The (100) surface of NaGaGe2N4 in I-42m was studied in ML-DFT-r2SCAN, where its valence band maximum below the vacuum level equals 5.06 eV.
Within ML-r2SCAN+rVV10, a (210) slab of titanium tin oxide TiSnO₃ in I4/m is found to have a valence band maximum below the vacuum level of 5.74 eV.
A (11̄0) slab of Cs₄Hf₃O₇(O₂) in P1̄ was studied in ML-DFT-r2SCAN, where its valence band maximum below the vacuum level equals 3.49 eV.
Within ML-DFT-r2SCAN, the (100) surface of Ba2O(O2) in P4/nmm is found to have a valence band maximum below the vacuum level of 3.24 eV.
Within ML-DFT-r2SCAN, a (0001) slab of CaCu₂GeS₄ in P3₁21 is found to have a valence band maximum below the vacuum level of 4.42 eV.
Within ML-DFT-r2SCAN, a (010) slab of cesium titanium oxide Cs₂TiO₃ in Cmcm is found to have a valence band maximum below the vacuum level of 3.36 eV.
Within ML-r2SCAN+D4, a (001) slab of TeAsS in P1̄ is found to have a valence band maximum below the vacuum level of 4.95 eV.
A (100) slab of magnesium calcium aluminum oxide MgCaAl₂O₅ in P1̄ was studied in ML-r2SCAN+U, where its valence band maximum below the vacuum level equals 6.15 eV.
A (110) slab of Rb₁₄Sn₂GeI₆O₁₀ in C2 was studied in ML-r2SCAN+rVV10, where its valence band maximum below the vacuum level equals 4.21 eV.
A (314) slab of cesium potassium silver oxide CsK₂AgO₂ in I4/mmm was studied in ML-r2SCAN+rVV10, where its valence band maximum below the vacuum level equals 2.25 eV.
A (010) slab of Pr₂AsBr₂F in Ibam was studied in ML-r2SCAN+rVV10 (remark: 4f levels left out), where its valence band maximum below the vacuum level equals 5.11 eV.
A (0001) slab of thallium tin vanadium oxide TlSnVO₆ in P312 was studied in ML-DFT-r2SCAN, where its valence band maximum below the vacuum level equals 7.76 eV.
A (100) slab of magnesium calcium oxide MgCa₃O₄ in I4/mmm was studied in ML-DFT-r2SCAN, where its valence band maximum below the vacuum level equals 4.18 eV.
The (110) surface of LiTl2ScF6 in Fm-3m was studied in ML-DFT-r2SCAN, where its valence band maximum below the vacuum level equals 7.27 eV.
A (010) slab of Ti₂(PO₄)₂(SeO₄) in Cc was studied in ML-DFT-r2SCAN, where its valence band maximum below the vacuum level equals 8.42 eV.
Within ML-r2SCAN+rVV10, the (010) surface of NaNZn in Cmce is found to have a valence band maximum below the vacuum level of 2.89 eV.
Within ML-r2SCAN+rVV10, the (010) surface of C12H14O4Zn in Cc is found to have a valence band maximum below the vacuum level of 5.65 eV.
Within ML-DFT-r2SCAN, the (02-21) surface of Cd8Y15WO32 in R-3m is found to have a valence band maximum below the vacuum level of 3.22 eV.
Within ML-r2SCAN+U+rVV10, a (010) slab of C₂₀H₁₄CuO₁₀ in Cc is found to have a valence band maximum below the vacuum level of 6.14 eV.
A (110) slab of lutetium molybdenum oxide Lu₂MoO₆ in C2/c was studied in ML-DFT-r2SCAN, where its valence band maximum below the vacuum level equals 7.01 eV.
A (100) slab of manganese lead selenide MnPb₂Se₄ in Pnma was studied in ML-DFT-r2SCAN, where its valence band maximum below the vacuum level equals 4.96 eV.
The (11-20) surface of CdIn4As4Se in R3m was studied in ML-r2SCAN+rVV10, where its valence band maximum below the vacuum level equals 5.23 eV.
A (110) slab of strontium tin arsenide SrSnAs₂ in I4̄2d was studied in ML-r2SCAN+rVV10, where its valence band maximum below the vacuum level equals 4.21 eV.
A (112) slab of La₃GaOS₅ in Pnma was studied in ML-r2SCAN+D4, where its valence band maximum below the vacuum level equals 5.56 eV.
Within ML-DFT-r2SCAN, a (111) slab of iron molybdenum oxide Fe₂MoO₆ in Cc is found to have a valence band maximum below the vacuum level of 6.91 eV.
A (102) slab of Ag₂CdSiTe₄ in I4̄2m was studied in ML-r2SCAN+rVV10, where its valence band maximum below the vacuum level equals 5.30 eV.
A (123) slab of rubidium magnesium molybdenum nitride Rb₄MgMoN₄ in I222 was studied in ML-DFT-r2SCAN, where its valence band maximum below the vacuum level equals 1.62 eV.
The (101) surface of SrSi2B2O8 in Pnma was studied in ML-DFT-r2SCAN, where its valence band maximum below the vacuum level equals 6.41 eV.
The (001) surface of NaBaAlF6 in P21/c was studied in ML-DFT-r2SCAN, where its valence band maximum below the vacuum level equals 7.72 eV.
Within ML-DFT-r2SCAN, a (010) slab of lithium antimonide Li₄Sb in Cm is found to have a valence band maximum below the vacuum level of 3.41 eV.
A (101̄2) slab of lutetium copper iron oxide Lu₂CuFeO₅ in P6̄m2 was studied in ML-r2SCAN+U, where its valence band maximum below the vacuum level equals 4.65 eV.
A (110) slab of lithium beryllium nitride LiBeN in Cmce was studied in ML-DFT-r2SCAN, where its valence band maximum below the vacuum level equals 3.52 eV.